crystal; space group; system; functional; remark; result
As1 Nb6 Pb1; #200; -; ML-r2SCAN; -; modulus of elasticity in shear 70 GPa
pentamolybdenum trisilicide (101) [I4/mcm]/calcium carbonate (10-14) [R-3c] contact; -; -; ML-r²SCAN+rVV10 with HSE06 band edges; this method failed a lab check; n-type SBH 3.03 eV
C9H9Cl2NO; P-1; -; ML-r2SCAN; -; average electron effective mass 5.8 m₀
zirconium disulfide monolayer on a tin(101) electrode; -; -; ML-r²SCAN+rVV10 with HSE06 band edges; this method failed a lab check; n-type SBH 0.32 eV
Be6(GaP4O16)(PO4); I-4c2; -; ML-r2SCAN; -; ε_inf 2.59
monolayer PdSe2 on Ru(10-11); -; -; ML-r²SCAN+rVV10; -; unrelaxed separation energy per unit area 4.43 J/m2
As6 Pt3 S5 Se9; #59; temperature: 300; ML-r²SCAN+rVV10; -; κ_L (avg., isotopically pure, 300 K, r2SCAN-BTE) 1.84 W/m-K
Bi2 Ca3 Cs6 Sb6 Y4; #2; -; ML-r²SCAN+rVV10; -; average electron effective mass 1.10 m₀
copper gallium diselenide (110) [I-42d] with an indium monoselenide (0001) [P-6m2] overlayer; -; -; ML-r²SCAN+rVV10 with HSE06 band edges; -; VBM of InSe relative to CuGaSe2 -0.05 eV
monoclinic CoAs2; -; tellurium on the arsenic site, under the most favorable growth conditions for the defect; ML-r²SCAN with HSE06 band edges; further charges may be stable; defect formation energy with E_F halfway between the VBM and CBM 0.22 eV
amorphous Y92H8 oxide; -; -; ML-r²SCAN+rVV10; a learned potential made the glass; density ρ 5.04 g/cc
Ga1 Li1 Te2; #122; (Li_Ga + Ga_Li) defect complex, charge: 0; ML-r²SCAN+rVV10; -; formation energy of a pair of neighbouring anti-site defects 1.21 eV